Output of a DFT surrogate (not first-principles results):

Al (110) (Fm-3m) contact to RuGa2 (010) (Fddd) / ML-r2SCAN+rVV10 with HSE06 band edges (remark: this method failed a lab check) / electron barrier: 0.7 eV
neodymium gallate [P63cm, hexagonal], T = 300 K / ML-r²SCAN / isotopically pure lattice thermal conductivity: 8 W/(m K)
Sr2ZnN2 [I4/mmm, tetragonal], C_{N} / ML-r2SCAN with HSE06 band edges (remark: further charges may be stable) / transition level above valence band (0/-1): 1.1 eV
Sn8Se2S7 [C2, monoclinic] / ML-r²SCAN / electronic permittivity by r2SCAN: 14